According to ML-DFT (r2SCAN), LaIr₅ on a Si(111) substrate, with interfacial W has an interface energy of -1.31 J/m².